# Neural-network predictions for real and hypothetical materials

compound  functional  remark  electron barrier [eV]
monolayer PtTe2 on an As(0001) electrode  ML-r²SCAN+rVV10 with HSE06 band edges  this method failed a lab check  0.4